Machine-learning estimates, not calculations

With surrogate r²SCAN+rVV10, we obtain for P63/mmc Ho(0001) on R-3c Cr2O3(0001) (remark: this method failed a lab check: work of separation) a work of separation of 3.36 J/m². Calculations on the Zr3AlN(001) (Cmcm)/MgAl2C2(0001) (P-3m1) interface with surrogate r²SCAN+rVV10 (remark: this method failed a lab check: work of separation) yield a work of separation of 2.3 J/m². Calculations on the TmTl(111) (Pm-3m)/SiTe2(0001) (P-3m1) interface with surrogate r²SCAN+rVV10 yield a work of separation of 1.98 J/m². Calculations on the BaPd(111) (Cmcm)/Ni3N(11-21) (P6322) interface with surrogate r²SCAN+rVV10 yield a work of separation of 2.35 J/m². With surrogate r²SCAN+rVV10, we obtain for the HoHg(100) (Pm-3m)/Ni2B(101) (I4/mcm) interface a work of separation of 3.74 J/m². Calculations on Fd-3m HfMo2(110) on Fm-3m KCl(100) with surrogate r²SCAN+rVV10 (remark: this method failed a lab check: work of separation) yield a work of separation of 0.86 J/m². Calculations on the RuAl(110)/C40-type TaSi2(11−21) interface with surrogate r²SCAN+rVV10 (remark: this method has passed no lab check, and failed one on pairs that react) yield a work of separation of 4.02 J/m². With surrogate r²SCAN+rVV10, we obtain for the Cu(001)/B-terminated CuAl2-type Mo2B(001) interface (remark: this method has passed no lab check, and failed one on pairs that react) a work of separation of 3.6 J/m².